Values estimated by a neural network for known or invented materials.

ML-r2SCAN meta-GGA predicts that rhombohedral TlPb7 intermetallic [R3m, No. 160] has an elastic shear modulus of 8.7 GPa. ML-HSE06+SOC gives the junction between GaAsSb (Sb fraction 0.75) and GaAs (substrate: GaSb(001)) (remark: this method failed a lab check) a CBO (GaAs − GaAs0.25Sb0.75) of -0.39 eV.